intermetallic Mn9Ga7 [P4mm] / ML-r²SCAN / Drude plasma frequency: 2.77 eV